Estimates for ideal, clean interfaces

ML-predicted r²SCAN+rVV10 predicts that an In (001)/Ba$_{3}$As$_{2}$O$_{8}$ (01-12) junction (remark: this method failed a lab check: work of separation) has a work of separation of 0.6 J/m².